Surrogate-model predictions

crystal & method & remark & work of separation per unit area [J m⁻²] \\
\hline
C49 ZrSi₂ (010)/rhombohedral Sb₂Te₂Se (0001) & ML-predicted r2SCAN+rVV10 & this method failed a lab check: work of separation & 1.6 \\